compound & space group & system & theory & remark & result \\
\hline
(100) Cs2HgSnS4 surface & I-42m & - & ML-DFT-r2SCAN & - & surface energy σ 0.20 J m⁻² \\
crystalline Zr3TiN4 on an amorphous Al2O3 substrate & - & - & ML-DFT-r2SCAN & a learned potential made the glass & unrelaxed work of adhesion 1.63 J m⁻² \\
Ti4B2Co & I4/mmm & - & ML-DFT-r2SCAN & - & K0 166 GPa \\
Sr2Bi2O5 & P-1 & H interstitial & an ML model of the study of a defect (r2SCAN, against HSE06's band edges) & further charges may be stable & E_f(defect) at EF = (EV + EC)/2 for the most favorable chemical potentials 0.21 eV \\